Estimates for ideal, clean interfaces

ML-estimated r²SCAN+rVV10 predicts that rhombohedral PdCoO$_{2}$(0001)/hexagonal palladium silicide (0001) has a work of separation of 4.2 J m-2.
ML-estimated r²SCAN+rVV10 gives hexagonal niobium diselenide (0001)/trigonal nickel ditelluride (0001) a work of separation of 0.4 J m-2.
ML-estimated r²SCAN+rVV10 gives R-3m RbTbSe2(0001) on P-3m1 SrMg2N2(0001) a work of separation of 0.3 J m-2.
ML-estimated r²SCAN+rVV10 predicts that tetragonal CuAu(110)/rhombohedral chromia(0001) (remark: this method failed a lab check: work of separation) has a work of separation of 1.5 J m-2.